These calculated values have been blurred a little, so none is exact

Crystal; Space group; System; Functional; Remark; Result
fluorite CaF2; -; O_F–O_F complex; approximate HSE06; -; (+2/+1) thermodynamic transition level above the valence band edge 2.56 eV
4H-SiC; -; defect pair of a vanadium-on-silicon substitution and the fluorine interstitial; approximate HSE06; -; (+2/+1) thermodynamic transition level above the valence band edge 0.53 eV
MgO; -; Al_Mg–V_O complex; approximate HSE06; -; (+3/+2) thermodynamic transition level above the valence band edge 2.52 eV
zincblende BN; -; S_N; approximate HSE06; at or just beyond a band edge in HSE06; (+1/-1) thermodynamic transition level above the valence band edge 5.92 eV
GaN; -; F_N–F_N complex; approximate HSE06; -; (+2/0) thermodynamic transition level above the valence band edge 2.31 eV
diamond (C); -; Ge_C–S_C complex; approximate HSE06; -; (+2/+1) thermodynamic transition level above the valence band edge 2.28 eV
alpha-Al2O3; R-3c, #167; C_Al–Mg_Al complex; approximate HSE06; -; (+1/0) thermodynamic transition level above the valence band edge 1.12 eV
rutile TiO2; P42/mnm; Nb on Ti's site; approximate HSE06; sensitive to the host's soft mode; (+1/0) thermodynamic transition level above the valence band edge 3.02 eV
low quartz (SiO2); -; Mg_Si–V_O complex; approximate HSE06; -; (+1/0) thermodynamic transition level above the valence band edge 1.12 eV
beta-Ga2O3; C2/m; Ti on Ga's site next to interstitial H; approximate HSE06; at or just beyond a band edge in HSE06; (+1/-1) thermodynamic transition level above the valence band edge 4.42 eV
m-ZrO2; -; C_O–Ti_Zr complex; approximate HSE06; some electrons of C_O–Ti_Zr(-3) may be the host's own; (-2/-3) thermodynamic transition level above the valence band edge 5.34 eV
InGaZnO4; P2/m, #10; F_O–F_i complex, atomically ordered alloy; approximate HSE06; -; (+1/0) thermodynamic transition level above the valence band edge 0.62 eV
Si; -; Zn_Si–Si_i complex; approximate HSE06; "Zn_Si–Si_i(+1) has rearranged away from the named sites; Zn_Si–Si_i(0) has rearranged away from the named sites"; (+1/0) thermodynamic transition level above the valence band edge 0.81 eV
baddeleyite-type HfO2; -; N_O–Cu_i complex; approximate HSE06; -; (+1/0) thermodynamic transition level above the valence band edge 2.91 eV
quartz-type GeO2; -; N_O–Si_Ge complex; approximate HSE06; -; (+1/0) thermodynamic transition level above the valence band edge 1.82 eV
ordered Hf0.5Zr0.5O2; Pc, #7; Ga_Hf–W_Hf complex, atomically ordered alloy; approximate HSE06; "some electrons of Ga_Hf–W_Hf(-4) may be the host's own; some electrons of Ga_Hf–W_Hf(-7) may be the host's own; Ga_Hf–W_Hf(-7) may not be converged; the host may rearrange around Ga_Hf–W_Hf(-7); a level of Ga_Hf–W_Hf may be missing"; (-4/-7) thermodynamic transition level above the valence band edge 5.56 eV
ZnO; -; Ag_Zn–S_O complex; approximate HSE06; -; (0/-1) thermodynamic transition level above the valence band edge 1.33 eV